Surrogate-model predictions

Task: estimate the ML-estimated HSE06 result for the first-neighbour pair formed by the V_O defect and Na on the Ge sublattice in rutile GeO2 [P42/mnm] (remark: shallow levels aren't counted).
Answer: +2/+1 thermodynamic level (from VBM) 0.24 eV

Task: estimate the estimated HSE06 result for Be on Ti's site next to Ga on Ti's site in rutile TiO2 (remark: shallow levels aren't counted).
Answer: -1/-3 level, VBM-referenced 0.85 eV

Task: estimate the estimated HSE06 result for La on Hf's site next to a vacancy of Hf in polar orthorhombic HfO2 (remark: shallow levels aren't counted).
Answer: energy of the 0/-1 transition above the valence band top 1.11 eV

Task: estimate the estimated hybrid DFT (HSE06) result for Al on Si's site next to interstitial vanadium (V, which isn't a vacancy) in zinc-blende SiGe [F-43m] (an ordered alloy) (remark: shallow levels aren't counted).
Answer: transition level above valence band (+1/0) 0.6 eV

Task: estimate the ML-predicted HSE06 result for one C atom in an interstitial position in the first coordination shell of a single As atom replacing N in wurtzite AlN (remark: shallow levels aren't counted).
Answer: ε(+4/+2) referenced to the valence band edge 0.74 eV

Q: What does ML-HSE06 give for a nearest-neighbor pair of a Si interstitial and a Na_i interstitial in Si-I (remark: shallow levels aren't counted)?
A: The transition level for +1/0 relative to the VBM is 0.64 eV.

Q: What does ML-estimated HSE06 give for the Cl_N-C_i complex in alpha-GaN (remark: shallow levels aren't counted)?
A: The +1/0 charge-state transition energy above the VBM is 2.75 eV.

Task: estimate the surrogate HSE06 result for a F atom occupying an O site paired with Li on the Si site in α-quartz SiO2 (remark: shallow levels aren't counted).
Answer: E(+2/+1) − E_VBM 0.42 eV

Q: What does ML-estimated HSE06 give for a complex of Ti at an Al site and a F interstitial in α-Al2O3 [R-3c] (remark: shallow levels aren't counted)?
A: The ε(+1/0) referenced to the valence band edge is 1.08 eV.

Q: What does ML-estimated HSE06 give for a complex of one Cu atom in an interstitial position and the Ca monovacancy at nearest-neighbour separation in fluorite CaF2 (remark: shallow levels aren't counted)?
A: The 0/-1 thermodynamic level (from VBM) is 4.43 eV.

Task: estimate the ML-HSE06 result for a C_i interstitial beside molybdenum at a boron site in c-BAs (remark: shallow levels aren't counted).
Answer: +1/0 level relative to the VBM 1.08 eV

Task: estimate the estimated HSE06 result for a single Ni interstitial in the first coordination shell of F at a site normally held by P in zinc-blende GaP (remark: shallow levels aren't counted).
Answer: ε(+2/0) − E_V 0.93 eV

Q: What does estimated HSE06 give for In on the C sublattice adjacent to a vacant C site in diamond (remark: shallow levels aren't counted)?
A: The ε(-1/-2) referenced to the valence band edge is 3.57 eV.

Task: estimate the estimated HSE06 result for Sr on the La sublattice directly beside Zn on the La sublattice in rhombohedral LaAlO3 (remark: shallow levels aren't counted).
Answer: location of ε(-1/-2) above the valence band edge 0.75 eV

Q: What does surrogate HSE06 give for Ca on In's site next to Ti on In's site in bixbyite In2O3 [Ia-3] (remark: shallow levels aren't counted)?
A: The energy of the +2/+1 transition above the valence band top is 0.1 eV.

Task: estimate the ML-predicted HSE06 result for Ti occupying one Hf site next to the Ta_Hf substitutional defect in Hf0.5Zr0.5O2 in hafnia's polar orthorhombic form, with Hf and Zr in alternate (001) planes (remark: shallow levels aren't counted).
Answer: ε(-1/-2) above the valence band maximum 5.12 eV

Q: What does surrogate HSE06 give for the V_Mo defect in the first coordination shell of a single Si atom replacing Mo in 2H-MoS2 (remark: shallow levels aren't counted)?
A: The 0/-1 level, VBM-referenced is 0.21 eV.

Task: estimate the ML-predicted HSE06 result for a nearest-neighbor pair of substitutional Mn on the Si sublattice and a Hf atom occupying a Si site in β-Si3N4 (remark: shallow levels aren't counted).
Answer: transition level above valence band (0/-1) 2.03 eV

Q: What does ML-predicted HSE06 give for substitutional Al on the In site immediately neighbouring O substituting for P in zinc-blende InP (remark: shallow levels aren't counted)?
A: The +1/0 thermodynamic level (from VBM) is 1.22 eV.

Task: estimate the estimated HSE06 result for Sb on Zr's site next to Sb on Zr's site in monoclinic ZrO2 (remark: shallow levels aren't counted).
Answer: transition level above valence band (+2/0) 3.34 eV

Q: What does ML-predicted HSE06 give for a nearest-neighbor pair of a silicon vacancy and a Br_O substitution in hafnon (HfSiO4) (remark: shallow levels aren't counted)?
A: The location of ε(+2/+1) above the valence band edge is 1 eV.

Task: estimate the ML-estimated HSE06 result for the nearest-neighbour pair of a single P atom replacing O and Fe occupying one Sc site in bixbyite Sc2O3 (remark: shallow levels aren't counted).
Answer: E(+7/+6) − E_VBM 0.69 eV

Task: estimate the ML-HSE06 result for interstitial Fe next to interstitial N in zinc-blende CdTe [F-43m] (remark: shallow levels aren't counted).
Answer: +1/0 level, VBM-referenced 0.86 eV

Q: What does surrogate HSE06 give for Be on the Si site next to Te substituting for C in beta-SiC (remark: shallow levels aren't counted)?
A: The ε(+1/0) above the valence band maximum is 0.35 eV.